Surrogate-model predictions

1. interface between Co(0001) and Zr-ended SrZrO$_{3}$(010): ML-estimated r2SCAN+rVV10 (remark: this method failed a lab check: a work of adhesion's change between two substrates) work of separation 1.5 J/m²
2. P6222 TaGe2(0001) on P63/mmc Co(0001): ML-estimated r2SCAN+rVV10 work of separation 3.8 J/m²
3. ScNi$_{2}$(100)/TiS$_{3}$(001) interface: ML-estimated r2SCAN+rVV10 (remark: this method failed a lab check: work of separation) work of separation 3.7 J/m²
4. Li$_{2}$ZrF$_{6}$(10$\bar{1}$0)/InF$_{3}$(0001) interface: ML-estimated r2SCAN+rVV10 work of separation 0.4 J/m²
5. Ta(110)/hexagonal CdS(11$\bar{2}$0) interface: ML-estimated r2SCAN+rVV10 (remark: this method failed a lab check: work of separation) work of separation 2.5 J/m²
6. Ag$_{2}$F(01$\bar{1}$1)/Ar(110) interface: ML-estimated r2SCAN+rVV10 (remark: this method failed a lab check: work of separation) work of separation 0.2 J/m²
7. I-4 Zr3Te(110) on Pnma CaZrO3(001): ML-estimated r2SCAN+rVV10 (remark: this method failed a lab check: work of separation) work of separation 2.1 J/m²
8. interface between Pt(001) and RuSi(110): ML-estimated r2SCAN+rVV10 (remark: this method has passed no lab check, and failed one on pairs that react) work of separation 4.2 J/m²
9. A15 W(111)/TbHg(100) interface: ML-estimated r2SCAN+rVV10 work of separation 4 J/m²
10. TaB(001)/ZrH$_{2}$(101) interface: ML-estimated r2SCAN+rVV10 work of separation 3.3 J/m²
11. Nb$_{2}$GaC(0001)/Mo$_{2}$C(101) interface: ML-estimated r2SCAN+rVV10 work of separation 4.9 J/m²
12. InNbO$_{4}$(010)/CrSBr(001) interface: ML-estimated r2SCAN+rVV10 work of separation 0.3 J/m²
13. A15 W(111)/Ac$_{2}$O$_{3}$(0001) interface: ML-estimated r2SCAN+rVV10 (remark: this method failed a lab check: work of separation) work of separation 2.8 J/m²
14. CaBr$_{2}$(010)/PbF$_{4}$(001) interface: ML-estimated r2SCAN+rVV10 work of separation 0.6 J/m²
15. MgGeP$_{2}$(100)/cubic CdS(110) interface: ML-estimated r2SCAN+rVV10 work of separation 0.7 J/m²
16. Im-3m Na(100) on P-3m1 MgI2(0001): ML-estimated r2SCAN+rVV10 (remark: this method failed a lab check: work of separation) work of separation 0.2 J/m²
17. interface between AgMg(110) and Pd$_{2}$Si(11$\bar{2}$1): ML-estimated r2SCAN+rVV10 (remark: this method has passed no lab check, and failed one on pairs that react) work of separation 2.4 J/m²
18. P-3m1 PtTe2(0001) on P63/mmc YSF(0001): ML-estimated r2SCAN+rVV10 (remark: this method failed a lab check: work of separation) work of separation 0.4 J/m²
19. FeCo(110)/ZnCr$_{2}$O$_{4}$(100) interface: ML-estimated r2SCAN+rVV10 (remark: this method failed a lab check: work of separation) work of separation 2.3 J/m²
20. ZrSi(010)/ε-GaSe(0001) interface: ML-estimated r2SCAN+rVV10 (remark: this method failed a lab check: work of separation) work of separation 0.3 J/m²
21. Al(111)/monoclinic MoO$_{2}$(010) interface: ML-estimated r2SCAN+rVV10 work of separation 3 J/m²
22. TaC(100)/V$_{3}$Sb(110) interface: ML-estimated r2SCAN+rVV10 work of separation 4.1 J/m²
23. P42/mnm GeO2(100) on I-42m Cu2CdGeTe4(110): ML-estimated r2SCAN+rVV10 work of separation 0.5 J/m²
24. LuRh$_{2}$(100)/CoSi$_{2}$(110) interface: ML-estimated r2SCAN+rVV10 work of separation 3.7 J/m²